Machine-learning estimates, not calculations

According to ML-predicted HSE, a La_{Cd}-Naᵢ pair in zinc-blende cadmium telluride has a binding energy of the complex ((La_{Cd}-Naᵢ) (q = +2) from La_{Cd} (q = +1) + Naᵢ (q = +1), positive if bound) of -0.24 eV.
According to ML-HSE, a Zr_{Al}-Mnᵢ pair in wurtzite aluminum nitride (P6₃mc) has a binding energy of the complex ((Zr_{Al}-Mnᵢ) (q = -1) from Zr_{Al} (q = -1) + Mnᵢ (q = 0), positive if bound) of 1.22 eV.
At the surrogate HSE level, Ag on Zn's site next to La on Zn's site in InGaZnO4 (P2/m) (an ordered alloy) shows a binding energy of the complex ((Ag_{Zn}-La_{Zn}) (q = 0) from Ag_{Zn} (q = -1) + La_{Zn} (q = +1), positive if bound) of 0.43 eV.
According to ML-estimated HSE, Al on C's site next to interstitial vanadium (V, which isn't a vacancy) in C (Fd-3m) has a binding energy of the complex (neutral pair from neutral constituents, positive if bound) of 4.9 eV.
According to ML-estimated HSE, an Au_{C}-B_{C} pair in 4H-silicon carbide has a binding energy of the complex ((Au_{C}-B_{C}) (q = -3) from Au_{C} (q = -2) + B_{C} (q = -1), positive if bound) of -0.4 eV.
According to estimated HSE, Zn on Ga's site next to interstitial K in wurtzite GaN (P63mc) has a binding energy of the complex (Fermi level in the middle of the gap, positive if bound) of 0.72 eV.
At the surrogate HSE level, a Mnᵢ-Naᵢ pair in cubic indium(III) phosphide (F4̄3m) shows a binding energy of the complex (neutral pair from neutral constituents, positive if bound) of 0.15 eV.
According to ML-predicted HSE, a Nb_{Ge}-Sc_{Ge} pair in rutile germanium oxide (P4₂/mnm) has a binding energy of the complex ((Nb_{Ge}-Sc_{Ge}) (q = 0) from Nb_{Ge} (q = +1) + Sc_{Ge} (q = -1), positive if bound) of 0.67 eV.
At the ML-estimated HSE level, W on Mo's site next to interstitial Be in 2H-MoS2 (P63/mmc) shows a binding energy of the complex (Fermi level at the conduction band minimum, positive if bound) of 0.01 eV.
According to ML-estimated HSE, a Be_{W}-Coᵢ pair in 2H-tungsten diselenide has a binding energy of the complex ((Be_{W}-Coᵢ) (q = -3) from Be_{W} (q = -3) + Coᵢ (q = 0), positive if bound) of 1.66 eV.
According to surrogate HSE, a Cd_{Si}-V_{Si} pair in orthorhombic disilicon dinitride oxide (Si₂N₂O) (Cmc2₁) has a binding energy of the complex ((Cd_{Si}-V_{Si}) (q = -4) from Cd_{Si} (q = -2) + V_{Si} (q = -2), positive if bound) of -0.96 eV.
At the estimated HSE level, a La_{Al}-Niᵢ pair in α-aluminium oxide (R3̄c) shows a binding energy of the complex (neutral pair from neutral constituents, positive if bound) of 0.34 eV.